Machine-learning estimates, not calculations

Crystal	Space group	System	Method	Migration barrier [eV]
ZnTe	-	H$_{\mathrm{i}}$ diffusion, q=+1	ML-HSE06	0.57
SnO2	P42/mnm	Fe migration by the interstitial mechanism, rutile, charge +2	ML-r2SCAN	0.6